Surrogate-model predictions

Cu2O (space group Pn-3m), Na on Cu's site next to Y on Cu's site
functional: ML-predicted HSE06
remark: shallow levels aren't counted
charge-state transition level (0/+) referenced to the VBM: 1.57 eV

ferroelectric orthorhombic hafnium dioxide, Cu_Hf-N_O complex
functional: surrogate HSE06
remark: shallow levels aren't counted
charge-state transition level (3+/4+) referenced to the VBM: 1.23 eV

monoclinic zirconium oxide, Y_Zr-V_Zr complex
functional: ML-predicted HSE06
remark: shallow levels aren't counted
charge-state transition level (3-/-) referenced to the VBM: 2.14 eV

α-quartz germanium oxide (space group P3_121), Be_Ge-N_O complex
functional: ML-predicted HSE06
remark: shallow levels aren't counted
charge-state transition level (2+/3+) referenced to the VBM: 0.71 eV

beta-gallia (space group C2/m), Li_Ga-Ga_i complex
functional: ML-estimated HSE06
remark: shallow levels aren't counted
charge-state transition level (2+/3+) referenced to the VBM: 0.27 eV

alpha-Al2O3 (space group R-3c), Sr on Al's site next to Te on O's site
functional: surrogate HSE06
remark: shallow levels aren't counted
charge-state transition level (3+/4+) referenced to the VBM: 0.47 eV

wurtzite zinc(II) oxide, Be_Zn-Mg_Zn complex
functional: estimated HSE06
remark: shallow levels aren't counted
charge-state transition level (0/+) referenced to the VBM: 0.13 eV

MgO (space group Fm-3m), Li on Mg's site next to Nb on Mg's site
functional: surrogate HSE06
remark: shallow levels aren't counted
charge-state transition level (-/0) referenced to the VBM: 5.81 eV

4H-silicon carbide, Cl_C-O_C complex
functional: ML-estimated HSE06
remark: shallow levels aren't counted
charge-state transition level (-/0) referenced to the VBM: 2.83 eV

C (space group Fd-3m), Sc on C's site next to interstitial K
functional: ML-estimated HSE06
remark: shallow levels aren't counted
charge-state transition level (+/2+) referenced to the VBM: 0.14 eV

tetragonal HfSiO4 (hafnium orthosilicate) (space group I4_1/amd), Ga_Si-Sn_Si complex
functional: ML-predicted HSE06
remark: shallow levels aren't counted
charge-state transition level (3-/-) referenced to the VBM: 5.96 eV

beta-silicon nitride, B_Si-Li_i complex
functional: estimated HSE06
remark: shallow levels aren't counted
charge-state transition level (2-/0) referenced to the VBM: 5.36 eV

zinc-blende aluminum arsenide, Sc_Al-Ta_Al complex
functional: ML-HSE06
remark: shallow levels aren't counted
charge-state transition level (0/+) referenced to the VBM: 1.36 eV

anatase titania (space group I4_1/amd), Mo_Ti-Y_Ti complex
functional: surrogate HSE06
remark: shallow levels aren't counted
charge-state transition level (0/+) referenced to the VBM: 3.01 eV

A-lanthanum(III) oxide, C_O-Nb_La complex
functional: ML-estimated HSE06
remark: shallow levels aren't counted
charge-state transition level (0/+) referenced to the VBM: 3.12 eV

monoclinic ordered Hf0.5Zr0.5O2 (space group Pc), Lu_Hf-Sr_Zr complex, an ordered alloy
functional: surrogate HSE06
remark: shallow levels aren't counted
charge-state transition level (-/0) referenced to the VBM: 0.86 eV

zinc-blende gallium(III) arsenide (space group F-43m), V_As-F_i complex
functional: estimated HSE06
remark: shallow levels aren't counted
charge-state transition level (0/2+) referenced to the VBM: 0.27 eV

wurtzite gallium(III) nitride (space group P6_3mc), Ca_Ga-Mo_Ga complex
functional: ML-estimated HSE06
remark: shallow levels aren't counted
charge-state transition level (+/2+) referenced to the VBM: 1.29 eV

germanium-I, C_i-Li_i complex
functional: ML-HSE06
remark: shallow levels aren't counted
charge-state transition level (-/0) referenced to the VBM: 0.73 eV

BN (space group F-43m), Ca on B's site next to In on B's site
functional: ML-predicted HSE06
remark: shallow levels aren't counted
charge-state transition level (+/2+) referenced to the VBM: 0 eV

rutile SnO2 (space group P42/mnm), interstitial C next to interstitial Cu
functional: ML-HSE06
remark: shallow levels aren't counted
charge-state transition level (5+/6+) referenced to the VBM: 0.29 eV

rhombohedral lanthanum aluminum oxide, Sn_Al-F_i complex
functional: ML-HSE06
remark: shallow levels aren't counted
charge-state transition level (-/0) referenced to the VBM: 5.01 eV

cubic yttrium(III) oxide (space group Ia-3), Cl_O-W_Y complex
functional: ML-HSE06
remark: shallow levels aren't counted
charge-state transition level (3+/4+) referenced to the VBM: 2.01 eV

monoclinic InGaZnO4 (IGZO) (space group P2/m), Be_Zn-V_Zn complex, an ordered alloy
functional: surrogate HSE06
remark: shallow levels aren't counted
charge-state transition level (-/+) referenced to the VBM: 1.22 eV